Estimates for ideal, clean interfaces

{"compound": "orthorhombic MoO3(100) on an orthorhombic Ba3GeO(010) substrate", "method": "ML-estimated r²SCAN+rVV10", "work of separation [J/m²]": 2.69}
{"compound": "cubic TbMg(110) on a tetragonal InGaSb2(100) [zincblende (110)] substrate", "method": "ML-estimated r²SCAN+rVV10", "remark": "this method failed a lab check: work of separation", "work of separation [J/m²]": 1.74}
{"compound": "Pm-3m CuAu3(111) on P4mm BaTiO3(100)", "method": "ML-estimated r²SCAN+rVV10", "remark": "this method failed a lab check: work of separation", "work of separation [J/m²]": 0.9}
{"compound": "tetragonal W5Si3(100) on an orthorhombic ZnO2H2(001) substrate", "method": "ML-estimated r²SCAN+rVV10", "remark": "this method failed a lab check: work of separation", "work of separation [J/m²]": 1.51}
{"compound": "rhombohedral PtCoO2(0001) on a hexagonal BaAg5(0001) substrate", "method": "ML-estimated r²SCAN+rVV10", "work of separation [J/m²]": 3.52}
{"compound": "Fm-3m Yb(111) on Fm-3m NaI(100)", "method": "ML-estimated r²SCAN+rVV10", "remark": "this method failed a lab check: work of separation", "work of separation [J/m²]": 0.33}
{"compound": "hexagonal BaNiO3(10-10) on a rhombohedral MgB9N(0001) substrate", "method": "ML-estimated r²SCAN+rVV10", "work of separation [J/m²]": 1.83}
{"compound": "Fd-3m ScNi2(100) on I-4 BAsO4(100)", "method": "ML-estimated r²SCAN+rVV10", "remark": "this method failed a lab check: work of separation", "work of separation [J/m²]": 2.49}
{"compound": "tetragonal Zr2Si(001) on a cubic Ir2P(110) substrate", "method": "ML-estimated r²SCAN+rVV10", "work of separation [J/m²]": 4.71}
{"compound": "cubic NbRuSb(110) on a cubic ZnS(110) substrate", "method": "ML-estimated r²SCAN+rVV10", "work of separation [J/m²]": 1.2}
{"compound": "hexagonal WC(10-10) on a trigonal Ta2C(01-11) substrate", "method": "ML-estimated r²SCAN+rVV10", "work of separation [J/m²]": 4.69}
{"compound": "cubic HoRh(111) on a tetragonal Sn(110) substrate", "method": "ML-estimated r²SCAN+rVV10", "work of separation [J/m²]": 2.95}